These calculated values have been blurred a little, so none is exact.

The band offset VBM(InGaSb2) − VBM(Zn2SnO4) that approximate r2SCAN+rVV10 with HSE06 band edges assigns to an InGaSb2(100) (P-4m2) [zincblende (110)]/Zn2SnO4(100) (Imma) [spinel (110)] stack is about 2.31 eV.
With the approximate r2SCAN+rVV10 with HSE06 band edges functional, the band offset VBM(MgGeN2) − VBM(ZrS2) for a MgGeN2(100) (Pna21)/ZrS2(0001) (P-3m1) stack works out to -0.6 eV.
The approximate r2SCAN+rVV10 with HSE06 band edges value of the band offset VBM(ZnSnSb2) − VBM(ScPdSb) for a ZnSnSb2(110) (I-42d)/ScPdSb(110) (F-43m) stack is -0.9 eV.
Next is a CaO2(001) (I4/mmm)/Ga2AsP(100) (P-4m2) [zincblende (110)] stack, where approximate r2SCAN+rVV10 with HSE06 band edges puts the band offset VBM(CaO2) − VBM(Ga2AsP) at -1.71 eV.
The approximate r2SCAN+rVV10 with HSE06 band edges functional places the band offset VBM(LaOS) − VBM(SnSe) for Cmce LaOS(201) on Cmcm SnSe(010) at about -1.30 eV.
In the case of P-6m2 InSe(0001) on P213 RuSi(100), the band offset VBM(InSe) − VBM(RuSi) from approximate r2SCAN+rVV10 with HSE06 band edges is about -0.69 eV.
Property: band offset VBM(ScN) − VBM(CdAs2O6); system: a ScN(100) (Fm-3m)/CdAs2O6(10-10) (P-31m) stack; approximate r2SCAN+rVV10 with HSE06 band edges value: 4.84 eV.
The band offset VBM(Ba3V2O8) − VBM(PrBr3) for a Ba3V2O8(01-12) (R-3m)/PrBr3(10-10) (P63/m) stack (remark: 4f levels left out), according to approximate r2SCAN+rVV10 with HSE06 band edges, is about -0.95 eV.
[approximate r2SCAN+rVV10 with HSE06 band edges] The band offset VBM(SiC) − VBM(Xe) for a 4H SiC(10-10)/Xe(100) (Fm-3m) stack is about 2.28 eV.
